barium cadmium sulfide (Ba3CdS4) [P-43m], S_{i} center, at the allowed chemical potentials that minimize its formation energy by ML-r²SCAN+rVV10 with HSE06 band edges (remark: further charges may be stable) => charge-state +1 formation energy (EF at the VB maximum) 0.2 eV
barium strontium niobium fluoride (Ba2SrNb3F21) [Cm] by ML-r²SCAN shifted to the HSE06 gap => threshold energy for direct absorption of 1 per micrometer 7.1 eV